{"compound": "monoclinic La4N2Se3", "space_group": "C2/c, No. 15", "system": "point defect Mg_{La}", "method": "ML-HSE06", "remark": "further charges may be stable", "donor level (+1/0) above E_v [eV]": 0.47}
{"compound": "triclinic C4H8Ta2S8", "space_group": "P-1, No. 2", "system": "point defect Vac_{S}", "method": "ML-DD-RSH-CAM", "remark": "further charges may be stable", "donor level (+1/0) above E_v [eV]": 0.90}
{"compound": "tetragonal Hf2Ni2GaBi", "space_group": "I-42d, No. 122", "system": "point defect Vac_{Ni}", "method": "ML-DD-RSH-CAM", "remark": "further charges may be stable", "donor level (+1/0) above E_v [eV]": 0.21}
{"compound": "trigonal ordered Mg0.5Cd0.5Se", "space_group": "P3m1, No. 156", "system": "point defect Sm_{Cd}", "method": "ML-HSE06", "remark": "further charges may be stable; 4f levels left out", "donor level (+1/0) above E_v [eV]": 2.34}